MgVSe2 (space group #166) by ML-r2SCAN -> bulk modulus K 73 GPa
Zn4SnSb3 (space group #221) by ML-r2SCAN -> estimated energy gap 0.00 eV
(001)-oriented Ba2Hf9GaN13 surface (space group #51) by ML-r2SCAN -> WF 2.31 eV
LiTbCu2As2 (space group P-3m1) by ML-r2SCAN -> intrinsic resistivity at 300 K 41.4 μΩ·cm
Li7I6Br (space group #146) by ML-r2SCAN+D4 -> shear modulus 5.9 GPa
Al0.625Ga0.375As0.3125P0.6875/GaP0.5Sb0.5 on Al0.625Ga0.375As(001) by ML-HSE06 with spin–orbit coupling (remark: this method failed a lab check) -> valence band offset of Al0.625Ga0.375As0.3125P0.6875 with respect to GaP0.5Sb0.5 -0.96 eV
CaMg2Se3 (space group #15), Mg_i defect, under the most favorable growth conditions for the defect by ML-r2SCAN+rVV10 with HSE06 band edges (remark: further charges may be stable) -> defect formation enthalpy with the Fermi energy at midgap 1.18 eV
K3PrLu2O6 (space group #122) by ML-HSE06 (remark: 4f levels left out) -> estimated energy gap 4.79 eV
melt-quenched amorphous Ga0.55Mg0.2In0.14W0.11O1.565 by ML-r2SCAN with HSE06's shift (remark: a learned potential made the glass; this method failed a lab check) -> estimated E_Tauc 3.88 eV
GdZnPO (space group #15), Gd and Zn on each other's sites, charge: 0 by ML-r2SCAN -> swap energy ΔE_swap for two nearby atoms 4.16 eV
amorphous Si52Sr25Mg23 oxide by ML-r2SCAN (remark: a learned potential made the glass) -> ΔEf -3.06 eV/atom
ordered BeTe0.5S0.5 (space group #122) by ML-r2SCAN+rVV10 -> effective mass of electrons 0.39 m₀